Rough figures, taken from calculations and perturbed at random

{"compound": "GaN", "system": "C_Ga–B_Ga complex", "method": "approximate HSE", "pairing energy for B_Ga^{0} + C_Ga^{+} ⇌ (B_Ga-C_Ga)^{+} (positive means attraction) [eV]": 0.46}
{"compound": "4H-SiC", "space_group": "P63mc", "system": "Ti on Si's site next to interstitial H", "method": "approximate HSE", "trap level Et − Ev (+/-) [eV]": 1.41}
{"compound": "HfO2", "space_group": "Pca21, no. 29", "system": "H_i–C_O complex", "method": "approximate HSE", "pairing energy for C_O^{0} + H_i^{+} ⇌ (C_O-H_i)^{+} (positive means attraction) [eV]": 1.31}
{"compound": "HfZrO4", "space_group": "Pc", "system": "Ga on Hf's site next to W on Hf's site, an ordered alloy", "method": "approximate HSE", "remark": "a level of Ga_Hf–W_Hf may be missing", "pairing energy for neutral pair from neutral constituents (positive means attraction) [eV]": 2.49}
{"compound": "corundum (Al2O3)", "system": "Ca_Al–C_Al complex", "method": "approximate HSE", "pairing energy for C_Al^{+} + Ca_Al^{0} ⇌ (C_Al-Ca_Al)^{+} (positive means attraction) [eV]": 1}
{"compound": "Si", "system": "Si_i–Au_Si complex", "method": "approximate HSE", "remark": "Au_Si–Si_i(+1) has rearranged away from the named sites", "pairing energy for Au_Si^{-} + Si_i^{2+} ⇌ (Au_Si-Si_i)^{+} (positive means attraction) [eV]": 3.68}
{"compound": "α-quartz SiO2", "system": "Sn_Si–B_Si complex", "method": "approximate HSE", "remark": "the host may rearrange around B_Si–Sn_Si(+1)", "trap level Et − Ev (+/0) [eV]": -0.14}
{"compound": "ZrO2", "space_group": "P21/c, no. 14", "system": "nickel diffusing interstitially, monoclinic, charge state 0", "method": "approximate r²SCAN", "migration barrier within the (1 0 0) plane [eV]": 1.75}